# Estimates from a network trained on simulations (not simulated directly)

We ran ML-r2SCAN with HSE06's shift on amorphous P50Ba20Si18Mg12 oxynitride with 16% N (remark: a learned potential made the glass; this method failed a lab check) and found that its predicted Tauc gap is 6.03 eV. When the nitinol/germanium(111) interface is calculated with ML-DFT-r2SCAN, the interface energy is -0.01 J/m². When molybdenum(100)/ML arsenene is calculated with ML-r2SCAN+rVV10 with HSE06 band edges (remark: this method failed a lab check), the electron barrier is 1.12 eV. We ran ML-DFT-r2SCAN on the Co–Be exchange defect in Sc2Co2Be3 in Cmcm, orthorhombic (charge: 0) and found that its energy to exchange two nearby atoms is 0.21 eV. We ran ML-r2SCAN+rVV10 with HSE06 band edges on cubic gallium arsenide (100)/rhombohedral RbTmO2(0001) (remark: 4f levels left out) and found that its valence offset (film less substrate) is -0.29 eV. When Pd5Ga2Al in Pbam, orthorhombic is calculated with ML-DFT-r2SCAN, the plasma frequency is 4.19 eV. When Cu(001) on TiSi(001) (FeB structure) is calculated with ML-r2SCAN+rVV10 (remark: this method failed a lab check), the work of separation is 3.08 J/m². We ran ML-DFT-r2SCAN on a-Co84Si10C6 (at.%) (remark: a learned potential made the glass; the modulus is about 15% above a fully relaxed glass's) and found that its Young's modulus is 162 GPa. We ran ML-r2SCAN+U+rVV10 on the CaCuO2 (101) surface in Cmcm, orthorhombic and found that its surface energy is 1.13 J/m². We ran ML-r2SCAN+rVV10 on the Mg2Au2Sn (221) surface in P4/mbm, tetragonal and found that its surface energy is 0.95 J/m². When the Zr2PtAg3In2 (112) surface in P-4m2, tetragonal is calculated with ML-DFT-r2SCAN, the work function is 4.28 eV. When the C5H5CdIN6O (100) surface in P2_1/c, monoclinic (from the bulk band edges) is calculated with ML-DFT-HSE06, the ionization potential is 6.55 eV. When Ca2Sb2Te2S3 in P-3m1, trigonal is calculated with ML-r2SCANh, the static permittivity is 49.8. We ran ML-r2SCAN+U on Sr3Al2O6 in I4/mmm and found that its mean electron mass is 0.61 electron masses. When the dilute F_C defect in carbon in P6_3/mmc, hexagonal is calculated with ML-r2SCAN+rVV10, the heat of solution from its element is 4.60 eV. We ran ML-r2SCAN+U+rVV10 on the (311) surface of Cr3B7O13I in F-43c and found that its ionization potential is 5.34 eV.